Machine-learning estimates for possibly hypothetical materials

Calculations on melt-quenched amorphous Te-As-Se (31 at.% As and 30 at.% Se, balance Te) with ML-r2SCAN+rVV10 (remark: a learned potential made the glass) yield a dens. of 5.04 g/cm3.
With ML-r²SCAN, we obtain for orthorhombic B₃Be₂₆C₁₁Mg₂N₇ (space group Pmmn) (for T = 300 K) a lattice thermal conductivity κl in the absence of isotopic disorder of 23.7 W/(m·K).